Machine-learning estimates, not calculations

Task: estimate the ML-estimated HSE06 result for the Nb_Hf substitutional defect next to a single Na atom replacing Hf in baddeleyite-type HfO2.
Answer: energy lowering upon pairing, Na_Hf(-3) + Nb_Hf(+1) → Na_Hf–Nb_Hf(-2) 0.99 eV